# Properties predicted by machine learning for real and hypothetical materials (not calculations)

[ML-DFT (r2SCAN)] Mg15Mn2Pd3Rh8 in P-4m2: E_form = -0.49 eV/atom
[ML-r2SCAN+rVV10] amorphous S51Ge30Te19 (remark: a learned potential made the glass): formation energy per atom (E_form) = -0.20 eV/atom